* Lu2YC (space group R-3m), (11-26) surface: ML-RPBE ΔE_H (RPBE) -1.03 eV
* BeAl2SiAs4 (space group I-42m), (1 1 0) slab: an ML model of the study of adsorption in HSE06 (starting from r2SCAN+rVV10's structures) HSE06-calculated sulfur adsorption energy ΔE_S -0.35 eV
* PScC2 (space group R-3m), (10-14) slab: ML-RPBE ΔE_O (RPBE) -0.25 eV
* RbNa8Ag4 (space group I4/mmm), (1 1 0) slab: ML-r2SCAN ΔE_H* (r2SCAN) -0.22 eV
* Sc23Se32 (space group P1), (0 1 0) slab: ML-r2SCAN ΔE_N* (r2SCAN) -0.32 eV
* Pt3Cd2As (space group Cc), (11-1) surface: ML-r2SCAN ΔE_ads(CO) at the r²SCAN level -1.59 eV
* Cu5Au (space group Cm), (0 1 0) slab: an ML model of the study of adsorption in HSE06 (starting from r2SCAN's structures) HSE06 adsorption energy of CO -0.82 eV
* Ta4C3 (space group C2/c), (0 0 1) slab: an ML model of the study of adsorption in HSE06 (starting from r2SCAN's structures) HSE06-calculated nitrogen adsorption energy ΔE_N -2.65 eV
* LiZn3 (space group I4/mmm), (1 1 2) slab: ML-r2SCAN ΔE_ads(H2O) at the r²SCAN level -0.51 eV
* Ti2Cr3AgAs10 (space group Cc), (0 1 0) slab: an ML model of the study of adsorption in HSE06+D4 (starting from r2SCAN+rVV10's structures) HSE06-D4 adsorption energy of COOH -1.23 eV
* Cu2CdSnTe3Se (space group Cm), (1 1 0) slab: ML-r2SCAN ΔE_H* (r2SCAN) 0.43 eV
* Tl10Sb3Te3 (space group P-62m), (0001) slab: ML-RPBE ΔE_Cl (RPBE) -0.48 eV
* Ba2CeMg4B6RuO19 (space group Pmma), (1 0 1) slab: an ML model of the study of adsorption in HSE06 (starting from r2SCAN's structures) HSE06 adsorption energy of H2O -1.11 eV
* Ca3RuInP4 (space group C2/m), (601) surface: an ML model of the study of adsorption in HSE06+D4 (starting from r2SCAN's structures) HSE06-D4 adsorption energy of CO -1.64 eV
* V2Co2AsPO12 (space group P-31c), (3-1-21) slab: an ML model of the study of adsorption in HSE06 (starting from r2SCAN's structures) HSE06-calculated hydrogen adsorption energy ΔE_H -1.37 eV
* BaSbP (space group P21/m), (0 1 1) slab: ML-RPBE ΔE_H (RPBE) 0.11 eV
* Sc2CrC2 (space group C2/m), (110) surface: an ML model of the study of adsorption in HSE06 (starting from r2SCAN's structures) HSE06 adsorption energy of CO -2.40 eV
* NbCoMn2 (space group Amm2), (1 0 0) slab: an ML model of the study of adsorption in HSE06 (starting from r2SCAN's structures) HSE06-calculated hydrogen adsorption energy ΔE_H -0.85 eV
* Mo3Ru (space group Pm-3n), (1 0 0) slab: ML-RPBE ΔE_S (RPBE) -2.75 eV
* Zr3Te4Se2 (space group C2/m), (1 1 1) slab: ML-RPBE ΔE_O (RPBE) 0.14 eV
* ScHfN2 (space group R-3m), (10-17) slab: ML-RPBE ΔE_O (RPBE) -1.39 eV
* CaY2Ir9 (space group R-3m), (01-12) slab: ML-RPBE ΔE_Cl (RPBE) -1.90 eV
* Ti5PtSb2 (space group I4/mcm), (102) surface: an ML model of the study of adsorption in HSE06+D4 (starting from r2SCAN's structures) ΔE_F* (HSE06+D4) -2.97 eV
* SrBe3O4 (space group P-62c), (0001) slab: ML-RPBE ΔE_O (RPBE) 1.55 eV